{"formula": "Si0.41B0.31Zr0.28O1.85 glass", "xc": "ML-r2SCAN+rVV10", "remark": "a learned potential made the glass", "Young's modulus E [GPa]": 62}
{"formula": "tetragonal CuB2S4", "sg": "I-42m", "xc": "ML-HSE06 hybrid DFT", "estimated energy gap [eV]": 0.0}